These calculated values have been blurred a little, so none is exact.

The approximate PBE0 prediction for the transition level above valence band (0/-2) of a missing In atom complexed with an interstitial F atom in c-indium oxide (remark: v_In–F_i(0) can rearrange into a lower defect; the host may rearrange around v_In–F_i(0); v_In–F_i(-2) can rearrange into a lower defect; the host may rearrange around v_In–F_i(-2); v_In–F_i can rearrange into a lower defect) is 2.26 eV.
With exchange and correlation described by approximate r²SCAN+rVV10 with HSE06 band edges, the conduction offset (film less substrate) for the HfZrO4(110) [P-1] [baddeleyite (110)]/LiNbO3(11-20) [R3c] heterointerface is 1.02 eV.
Method: approximate HSE06; property: binding energy (positive if they attract) (between neutral defects); structure: Ga incorporated on the Si sublattice complexed with Hf incorporated on the Si sublattice in quartz (silica) (P3221, #154) (remark: Ga_Si–Hf_Si(0) has rearranged away from the named sites); value: 0.1 eV.
Here the transition level above valence band (+2/+1) for Si on Hf's site next to Ti on Hf's site in HfSiO4 (I41/amd) (remark: the host may rearrange around Si_Hf–Ti_Hf(+2)) is given by approximate r²SCAN as -0.34 eV.
With exchange and correlation described by approximate r²SCAN, the migration barrier (along [0 1 0]) for diffusion of interstitial Ni in orthorhombic yttrium fluoride (net charge 0) is 0.9 eV.
If you need the partition energy (inside Al0.25Ga0.75As less inside GaAs) for Si in place of Al or Ga at the interface of Al0.25Ga0.75As on GaAs(001) (1.56×10¹⁴ per cm²), approximate r²SCAN gives 0.00 eV.
The short answer is that the approximate r²SCAN+rVV10 unrelaxed work of separation for 1L-antimonene/MoSi2(110) is 2.15 J/m².
